Properties predicted by machine learning for known or invented materials:

Within ML-r2SCAN and r2SCAN+rVV10, TlAsO2 [Cc] is found to have an ion-clamped dielectric constant of 4.80.